1. RbBeSb in P6_3mc: ML-r2SCAN (remark: without LO-TO splitting) top optical phonon 527 cm-1
2. glassy iron-cobalt-boron (32 at.% Fe, 22 at.% Co and 46 at.% B): ML-r2SCAN (remark: a learned potential made the glass) formation energy -0.04 eV/atom